Machine-learning estimates, not calculations

## SiC (F-43m), Bi_C–V_C pair [-2], 3C
ML-r2SCAN results
energy barrier for diffusion (excluding formation): 4.61 eV

## cubic BAs, Si_B substitutional defect adjacent to one Zr atom in place of a host B atom
ML-estimated HSE06 results
remark: shallow levels aren't counted
+1/0 thermodynamic level (from VBM): 1.77 eV